VNbTaMgPO11(01-1) surface in P-1, from the bulk band edges by ML-HSE06 -> VBM depth below vacuum 9.37 eV
CuZn(110) on SrF2(110) (fluorite structure) by ML-r2SCAN+rVV10 with HSE06 band edges -> n-type Schottky barrier 3.88 eV
VCsF3 in P63/mmc by ML-r2SCAN+U -> bulk modulus B 48.1 GPa
F-43m SiC(100) on I4/mmm Ba2ZnN2(001) by ML-r2SCAN+rVV10 with HSE06 band edges -> valence band offset ΔEv (positive if lower in the substrate) -1.11 eV
Ba(OCN)I in Pnma, at 300 K by ML-r2SCAN -> isotopically pure lattice thermal conductivity 1.18 W/(m K)
K8As2Po in Immm by ML-HSE06 -> estimated band gap 0.95 eV
InAs0.1875P0.8125/Ge heterojunction, strained to InP0.5625Sb0.4375 (110) by ML-HSE06 + SOC (remark: this method failed a lab check) -> conduction band offset ΔEc (positive if lower in the first layer) -0.41 eV
FeZnO2(10-11) surface in R-3m by an ML model of the study of adsorption in HSE06 (starting from r2SCAN's structures) -> E_ads of OH (HSE06) -0.39 eV
ZnCdSi2P4 in I-4, sodium at an interstitial site (Na_i) by an ML model of the study of a defect (r2SCAN, against HSE06's band edges) (remark: further charges may be stable) -> formation energy of the defect with the Fermi level at mid-gap, under growth conditions that favour it 1.68 eV
Bi3Sr5 in I4/mcm by ML-r2SCAN -> bulk modulus B 28.5 GPa
Mn2GeB2 in Cmmm by ML-r2SCAN -> αV/3 at 300 K 13.9 ppm/°C
In0.25Ga0.75P/Al0.4375Ga0.5625As heterojunction, strained to GaAs (001) by ML-HSE06 + SOC (remark: this method failed a lab check) -> valence band offset ΔEv (positive if lower in the second layer) -0.14 eV
Zr3Se in Amm2 by ML-r2SCAN -> estimated band gap 0.00 eV
NbCaNaKAs3(210) surface in Pnma by ML-RPBE -> CO adsorption energy using the revised PBE functional of Hammer, Hansen and Nørskov -0.46 eV
C12H10Br4 in Cm by ML-r2SCAN+rVV10 -> bulk modulus B 11.1 GPa
Gd5P8 in C2/m, silicon dopant on a phosphorus site (Si_P), optimal growth conditions for forming the defect by ML-r2SCAN+rVV10 with HSE06 band edges (remark: further charges may be stable) -> defect formation energy E^f for a mid-gap Fermi level 0.74 eV
Ta5Si3 on InAlAs2(001) by ML-r2SCAN -> interface energy per unit area 1.28 J/m2
CaFe2O4-type Dy2BaS4, temp. 300 K by ML-r2SCAN+rVV10 -> isotopically pure lattice thermal conductivity 3.5 W/(m K)
In0.5625Ga0.4375As/In0.0625Al0.75Ga0.1875Sb on InAs(001) by ML-HSE06 + SOC (remark: this method failed a lab check) -> valence band offset ΔEv (positive if lower in the second layer) -0.21 eV
Ga3AuZr2 in R-3m by ML-r2SCAN -> plasma frequency 3.34 eV
YScO3(100) grown on Zr3N4(100) by ML-r2SCAN+rVV10 (remark: this method failed a lab check) -> work of interfacial separation 2.20 J/m2
CoNb9Tm3C10 in I-4m2, neutral carbon vacancy (V_C), carbon chemical potential at its upper limit by ML-r2SCAN -> E_f 0.95 eV
Pb(100) contact to ML antimonene by ML-r2SCAN+rVV10 with HSE06 band edges (remark: this method failed a lab check) -> n-type Schottky barrier 0.68 eV
a-Nb2O5/InP by ML-r2SCAN with hybrid band edges (remark: a learned potential made the glass; this method failed a lab check) -> conduction band offset ΔEc (positive if lower in the semiconductor) 1.23 eV